{"formula": "amorphous Al42Si38Ti20 oxide", "xc": "ML-r²SCAN+rVV10", "remark": "a learned potential made the glass", "ρ [g/cm3]": 2.85}